These calculated values have been blurred a little, so none is exact.

Within the approximate PBE0 approximation, the transition level above valence band (+1/0) for the F-F pair (F(O)–F(i)) in InGaZnO4 (P2/m, long-range-ordered alloy) takes the value 0.92 eV.
Checked the approximate PBE0 transition level above valence band (+1/0) for the Cl-vacancy pair (Cl(O)–V(Al)) in alpha-Al2O3 (R-3c) (remark: Cl_O–v_Al can rearrange into a lower defect) and got about 2.0 eV.
Within approximate HSE06 hybrid DFT, the transition level above valence band (+2/+1) for O on N's site next to interstitial H in h-BN (P63/mmc) (remark: O_N–H_i(+2) is lower with its parts further apart) comes to 0.06 eV.
The entry for the vacancy-H pair (V(Hf)–H(i)) in HfO2 (Pca21) (remark: the host may rearrange around v_Hf–H_i(+1); the host may rearrange around v_Hf–H_i(0)) records the approximate HSE06 hybrid DFT transition level above valence band (+1/0) as 1.21 eV.
The approximate HSE06 hybrid DFT value of the transition level above valence band (-1/-2) for the Ge-Mg pair (Ge(Si)–Mg(Si)) in 4H-SiC is about 1.6 eV.
Going by approximate PBE0, the transition level above valence band (+4/+2) for the N-H pair (N(O)–H(i)) in ferroelectric orthorhombic HfO2 should be 1.45 eV.
Applied to the F-vacancy pair (F(O)–V(Ge)) in α-quartz GeO2 (remark: F_O–v_Ge(+1) can rearrange into a lower defect; F_O–v_Ge can rearrange into a lower defect), approximate PBE0 gives the transition level above valence band (+1/0) as 3.40 eV.
For the transition level above valence band (+1/0) of S on O's site next to a vacancy of Zn in wurtzite ZnO (P63mc) (remark: S_O–v_Zn can rearrange into a lower defect), approximate PBE0 yields 1.5 eV.
The approximate PBE0 prediction for the transition level above valence band (-2/-3) of the Si-Ti pair (Si(Hf)–Ti(Hf)) in monoclinic HfO2 (P21/c) (remark: some electrons of Si_Hf–Ti_Hf(-3) may be the host's own) is about 5.9 eV.
Evaluating the transition level above valence band (0/-1) for the Al-Ga pair (Al(Ge)–Ga(Ge)) in argutite (GeO2) with approximate PBE0 gives 0.63 eV.
In the approximate r2SCAN meta-GGA description of Al on Si's site next to O on C's site in 4H-SiC (P63mc), the transition level above valence band (0/-1) is about 2.64 eV.
Note that the approximate HSE06 hybrid DFT transition level above valence band (-2/-3) for La on Zr's site next to W on Hf's site in HfZrO4 (Pc, an ordered alloy) is about 4.9 eV.
